Surrogate-model predictions

Formula, Method, Remark, Result
film of HfTe₃ (001) on SrGd₂O₄ (001), estimated r²SCAN+rVV10, this method failed a lab check: work of separation, interface separation energy 0.53 J/m²
film of TaNi₂ (110) on RuO₂ (100), estimated r²SCAN+rVV10, -, interface separation energy 3.96 J/m²
C2/m Pt3Si(11-1) on Im-3m Nb(100), estimated r²SCAN+rVV10, -, interface separation energy 4.71 J/m²
film of ScAlN₂ (100) [wurtzite (11-20)] on MgO (100), estimated r²SCAN+rVV10, -, interface separation energy 0.82 J/m²
film of Hf (101̄0) on YSi (111), estimated r²SCAN+rVV10, -, interface separation energy 2.77 J/m²
film of FeP₂ (101) on RuS₂ (100), estimated r²SCAN+rVV10, -, interface separation energy 2.93 J/m²
Fm-3m SrF2(110) on I41/amd ScVO4(101), estimated r²SCAN+rVV10, -, interface separation energy 0.94 J/m²
film of CuAl₂ (110) on As₂Se₃ (010), estimated r²SCAN+rVV10, this method failed a lab check: work of separation, interface separation energy 0.94 J/m²
P63mc MgTe(10-10) on Pbcm PbO(100), estimated r²SCAN+rVV10, -, interface separation energy 0.26 J/m²
Au (111) on Mg-ended aluminium diboride-structured MgB₂ (0001), estimated r²SCAN+rVV10, "this method has passed no lab check, and failed one on pairs that react", work of interfacial separation per unit area 3.03 J/m²
film of YGe (001) on PtSn (101̄0), estimated r²SCAN+rVV10, -, interface separation energy 1.97 J/m²
film of GaAs (100) on CaHCl (001), estimated r²SCAN+rVV10, -, interface separation energy 0.41 J/m²
film of InBi (001) on RbSmS₂ (0001), estimated r²SCAN+rVV10, this method failed a lab check: work of separation, interface separation energy 0.21 J/m²
film of LaSeF (101̄0) on RbF (100), estimated r²SCAN+rVV10, -, interface separation energy 0.41 J/m²
Pnma Nb2C(100) on Im-3m Li(100), estimated r²SCAN+rVV10, -, interface separation energy 2.25 J/m²
Hf (0001) on aluminium diboride-structured YB₂ (101̄1), estimated r²SCAN+rVV10, "this method has passed no lab check, and failed one on pairs that react", work of interfacial separation per unit area 3.05 J/m²
film of MgB₄ (100) on Ba₂Bi₂O₅ (101̄), estimated r²SCAN+rVV10, -, interface separation energy 1.08 J/m²
film of RbNdO₂ (0001) on Sc₂S₃ (001), estimated r²SCAN+rVV10, -, interface separation energy 0.42 J/m²
P63/mmc NiAs(10-11) on R-3m NaLuS2(0001), estimated r²SCAN+rVV10, this method failed a lab check: work of separation, interface separation energy 0.69 J/m²
Pm-3m SmRh(111) on F-43m BN(111)B, estimated r²SCAN+rVV10, this method failed a lab check: work of separation, interface separation energy 3.47 J/m²
Ccce AuSn4(010) on Pm-3m VRh3(111), estimated r²SCAN+rVV10, -, interface separation energy 2.81 J/m²
Pm-3n V3Sb(111) on P6/mmm YSi2(11-20), estimated r²SCAN+rVV10, -, interface separation energy 3.3 J/m²
film of cubic CdS (110) on MgTiO₃ (101̄4), estimated r²SCAN+rVV10, -, interface separation energy 0.49 J/m²
Pnma HfSi(001) on P63/mmc Co(0001), estimated r²SCAN+rVV10, -, interface separation energy 3.19 J/m²